Estimated by a model fitted to DFT

crystal & symmetry & system & theory & remark & result \\
\hline
w-AlN & - & Li_i-Ni_i complex & ML-estimated HSE06 & - & binding energy (positive if they attract) (Li_i(+1) + Ni_i(-1) → Li_i–Ni_i(0)) 1.08 eV \\
HfZrO4 & Pc & lithium on the hafnium site next to a lithium atom occupying a zirconium site, an ordered alloy & surrogate HSE06 & shallow levels aren't counted & (-2/-4) level measured from the valence band maximum 2.04 eV \\
monoclinic ZrO2 & - & single Sr atom replacing Zr paired with O at an interstitial site at nearest-neighbour distance & ML-estimated HSE06 & - & binding energy (positive if they attract) (Sr_Zr(-2) + O_i(-2) → Sr_Zr–O_i(-4)) -0.13 eV \\
diamond cubic Si & - & interstitial N next to interstitial Na & surrogate HSE06 & - & binding energy of the complex formed via N_i(0) + Na_i(+1) → N_i–Na_i(+1) 0.6 eV \\
wurtzite GaN & - & nearest-neighbour pair of the Mg-on-Ga substitution and one Cl atom in place of a host N atom & ML-estimated HSE06 & - & binding energy (positive if they attract) (Cl_N(+2) + Mg_Ga(-1) → Cl_N–Mg_Ga(+1)) 1.37 eV \\
diamond-cubic Ge & Fd-3m & zinc atom occupying a germanium site beside zinc replacing a germanium atom & estimated HSE06 & shallow levels aren't counted & transition level above valence band (-2/-3) 0.49 eV \\
diamond & - & substitutional B on the C sublattice paired with a N atom at an interstitial site & estimated HSE06 & - & binding energy for E_F pinned at mid-gap 0.69 eV \\
GaSb & - & Si atom at an interstitial site [0], zinc-blende & ML-estimated r2SCAN & - & migration energy 0.67 eV \\
α-Al2O3 & R-3c & substitutional Na on the Al site and one Cu atom in place of a host Al atom on neighbouring sites & surrogate HSE06 & - & binding energy (attraction positive) for Cu_Al(0) + Na_Al(-1) → Cu_Al–Na_Al(-1) 0.92 eV \\
SiGe, ordered as zinc blende (the real alloy is random) & - & interstitial N next to interstitial O & ML-predicted HSE06 & - & energy lowering upon pairing, N_i(+1) + O_i(0) → N_i–O_i(+1) 1.14 eV \\
wurtzite BeO & P63mc & C_O-Cr_i complex & estimated HSE06 & - & binding energy of the complex formed via C_O(+3) + Cr_i(+3) → C_O–Cr_i(+6) -2.67 eV \\
4H-SiC & P63mc & one La atom in place of a host C atom and Cl substituting for Si side by side & ML-estimated HSE06 & shallow levels aren't counted & (+3/+2) level measured from the valence band maximum 0.37 eV \\
alpha-quartz SiO2 & - & Sn_Si substitution paired with tellurium in place of one oxygen atom & estimated HSE06 & shallow levels aren't counted & thermodynamic +2/+1 level above the valence band 1.22 eV \\
zinc-blende ZnSe & - & nearest-neighbor pair of a Zr atom occupying a Zn site and N in place of one Se atom & ML-estimated HSE06 & - & binding energy of the pair in charge state 0 0.79 eV \\
InGaZnO4 & P2/m & silicon substituting for zinc beside phosphorus at an indium site, an ordered alloy & surrogate HSE06 & - & binding energy (positive if they attract) (P_In(+2) + Si_Zn(+2) → P_In–Si_Zn(+4)) -0.66 eV \\
2H-MoS2 & P63/mmc & In on Mo's site next to Zr on Mo's site & surrogate HSE06 & shallow levels aren't counted & -3/-4 thermodynamic level (from VBM) 1.2 eV \\
CaF2 & Fm-3m & W occupying one Ca site adjacent to a vacant Ca site & ML-estimated HSE06 & - & binding energy (positive if they attract) (W_Ca(+1) + v_Ca(-2) → W_Ca–v_Ca(-1)) 0.9 eV \\
periclase (MgO) & - & 1NN complex of the B-on-Mg substitution with one Y atom in place of a host Mg atom & ML-predicted HSE06 & shallow levels aren't counted & thermodynamic +2/+1 level above the valence band 5.26 eV \\
monoclinic HfO2 & P21/c & nearest-neighbor pair of an extra, interstitial cobalt atom and tantalum at a hafnium site & estimated HSE06 & - & energy gain upon Ta_Hf(-1) + Co_i(-1) → Ta_Hf–Co_i(-2) 0.32 eV \\
LaAlO3 & - & Cr atom at an interstitial site with charge +6, rhombohedral & ML-HSE06 & - & kinetic barrier to long-range diffusion 2.7 eV \\
litharge-type SnO & - & W atom occupying a Sn site beside K substituting for Sn & ML-HSE06 & - & binding energy (positive if they attract) (between neutral defects) 0.99 eV \\
BN & F-43m & Cl on the N sublattice with Ag substituting for B as its nearest neighbour & surrogate HSE06 & shallow levels aren't counted & transition level above valence band (0/-1) 5.55 eV \\
InP & F-43m & vanadium migration by the interstitial mechanism, zinc-blende, charge +2 & estimated r²SCAN & - & migration barrier 1.38 eV \\
bulk 2H-WS2 & - & first-neighbour pair formed by Al substituting for W and Sc substituting for W & ML-estimated HSE06 & - & charge-neutral pair binding energy 0.06 eV \\
CdTe & F-43m & Si hopping via vacancies, zinc-blende, on Te's site, paired with a vacancy of Te, charge +2 & estimated r2SCAN & - & diffusion barrier 1.09 eV \\
β-Si3N4 & P63/m & interstitial Na atom directly beside Sb occupying one Si site & ML-predicted HSE06 & - & neutral binding energy 3.46 eV \\
wurtzite ZnO & P63mc & nearest-neighbour pair of Cd occupying one Zn site and Ga on the Zn sublattice & estimated HSE06 & - & binding energy (positive if they attract) (Fermi level at mid-gap) 0.07 eV \\
rutile SnO2 & - & Na interstitial beside Ca in place of one Sn atom & ML-HSE06 & - & binding energy (positive if they attract) (Fermi level at the conduction band's bottom) 1.19 eV \\
hexagonal La2O3 & - & one C atom in place of a host O atom and the C-on-O substitution on neighbouring sites & ML-HSE06 & shallow levels aren't counted & +4/+2 level relative to the VBM 2.42 eV \\
bixbyite Y2O3 & - & P-on-O substitution and In at a site normally held by Y side by side & ML-estimated HSE06 & shallow levels aren't counted & transition level above valence band (+3/+1) 2.43 eV \\
AlAs & - & diffusing Au interstitials carrying total charge +1, zinc-blende & ML-predicted r2SCAN & - & kinetic barrier to long-range diffusion 0.43 eV \\
In0.5Ga0.5As, with In and Ga in alternate (001) planes (the real alloy is mostly random) & - & O on the As site next to interstitial Mn & ML-predicted HSE06 & shallow levels aren't counted & (+2/+1) level measured from the valence band maximum 0.14 eV \\